Machine-learning estimates, not calculations

Formula	Theory	Remark	Work of separation [J/m²]
CsCl-type HoMg (100) on Co2Si-type Ni2Ge (100)	ML-estimated r²SCAN+rVV10	-	3.48
hexagonal NbSe2 (0001) on tetragonal Y2BiO2 (101)	ML-estimated r²SCAN+rVV10	-	1.15
anosovite-type Ta3N5 (001) on trigonal La2O2S (0001)	ML-estimated r²SCAN+rVV10	-	1.91
hexagonal Mo2GaC (0001) on trigonal PtSe2 (0001)	ML-estimated r²SCAN+rVV10	-	2.28
C49 ZrSi2 (001) on orthorhombic Y3Ge5 (010)	ML-estimated r²SCAN+rVV10	-	1.85
hexagonal close-packed Lu (10-10) on monoclinic NdS2 (100)	ML-estimated r²SCAN+rVV10	this method failed a lab check: work of separation	2.05
hexagonal Ti (10-10) on trigonal Ta2C (01-11)	ML-estimated r²SCAN+rVV10	-	4.48
cubic Cs2PtCl6 (111) on orthorhombic Ag3PS4 (100)	ML-estimated r²SCAN+rVV10	-	0.28